Estimates for ideal, clean interfaces

Within estimated r2SCAN+rVV10, Na (110)/Nb-terminated NbB<sub>2</sub> (0001) (remark: this method has passed no lab check, and failed one on pairs that react) is found to have a work of separation of 1.34 J/m2.